# Learned estimates of DFT results (not first-principles results)

compound	symmetry	case	method	remark	result
Ba2N9Sb3	C222	-	ML-HSE	-	optical dielectric constant 5.66
Cu6Ni6TiW	P-43m	-	ML-r²SCAN	-	plasma frequency ωp 2.91 eV
Ba2La8Mg	C2/m	-	ML-r²SCAN	-	ΔHf 0.03 eV/atom
CuPd2SrZn	Pma2	-	ML-r²SCAN	-	B0 82 GPa
H2LiNSr2	Pnma	V_N migration, ion charge: -3, path: the easiest	ML-r²SCAN on a learned potential's paths	-	Em 1.47 eV
Au5FeRu6	P42/nmc	(101) surface	ML-RPBE	-	RPBE-calculated hydrogen adsorption energy ΔE_H* -0.34 eV
As3Ga3Nb2O20W	P-1	-	ML-r²SCAN+rVV10	-	predicted energy gap 2.80 eV
Ga(010)/MgTiO3(10−14)	-	-	ML-r²SCAN+rVV10	this method failed a lab check	reversible work per unit area to separate the interface into two free surfaces 0.74 J/m^2